These notes report only estimates from a machine-learned model of what the named methods would give, not calculations or measurements. Some random noise has been added.

Surrogate HSE06 | Mo on Si's site next to Ti on Si's site in diamond cubic Si (Fd-3m) | binding energy (positive if they attract) (between neutral defects) | about 1.8 eV
For Mn on Si's site next to interstitial Ti in diamond cubic Si (Fd-3m), surrogate HSE06 gives the binding energy of the complex for neutral pair from neutral constituents (positive if bound) as 2.3 eV.
The impurity-modified work of separation obtained with surrogate r²SCAN for the Ru(0001)/tungsten carbide-structured TaN(10-10) stack with a sheet density of 1.3e15 B atoms per cm² between the layers (remark: not checked against measurements) is about 2.9 J m⁻².
The short answer is that the surrogate HSE06 binding energy of the complex (positive = bound) for neutral pair from neutral constituents for substitutional Si next to interstitial vanadium in diamond-cubic Ge (Fd-3m, cubic) is 0.18 eV.
Surrogate r²SCAN predicts the best-site segregation energy (interface minus semiconductor interior) for the Al_i defect where Os meets Ge(001) (remark: an idealized interface) to be -3.47 eV.
The surrogate HSE06 number for the pair binding energy for neutral defects (positive means attraction) of a substitutional Ta impurity next to interstitial N (Ta_Si–N_i) in elemental silicon is 2.51 eV.
Going by surrogate HSE06, the binding energy Eb for neutral pair from neutral constituents (isolated defects minus complex) for La on Si's site next to O on Si's site in diamond cubic Si (Fd-3m) should be about 3.6 eV.
The value we adopt for the surrogate r²SCAN+rVV10 film-substrate work of separation (including relaxation, with the impurity remaining on the surface where it is more stable) of Pt(111) in contact with Al2SiO5(101) across an interface containing F impurities at 5.3e14 cm⁻² (remark: this method failed a lab check: a work of adhesion's change between two substrates) is about 2.02 J m⁻².
